Surrogate-model predictions

At the ML-estimated HSE06 hybrid DFT level, iodine on the oxygen site next to interstitial nickel in ZnO shows a binding energy (positive if they attract) (I_O(+1) + Ni_i(+1) → I_O–Ni_i(+2)) of -0.41 eV.